Values estimated by a neural network for known or invented materials

an ML model of the study of a defect (r²SCAN, against HSE06's band edges) gives a H interstitial in Sr3Ga3Ge2TaO14 (space group P321, No. 150) (remark: further charges may be stable) a defect formation energy E_f (E_F at midgap, most favorable chemical potentials) of 0.3 eV.